crystal  space group  functional  mass per unit volume [g/cm3]
Cs2InBi  Pbcm  ML-r2SCAN+rVV10  5.32